{"formula": "Fr₂VSe₂S", "sg": "C2/m", "xc": "ML-r²SCAN+rVV10", "mh [mₑ]": 6.9}
{"formula": "Cu₂NiTaO₆", "sg": "P1", "xc": "ML-r²SCAN+U", "mh [mₑ]": 3.8}
{"formula": "C₁₂H₂₈BrO", "sg": "I4̄", "xc": "ML-r²SCAN+rVV10", "mh [mₑ]": 19.4}
{"formula": "Si₉H₈P₄", "sg": "Amm2", "xc": "ML-r²SCAN+rVV10", "mh [mₑ]": 1.12}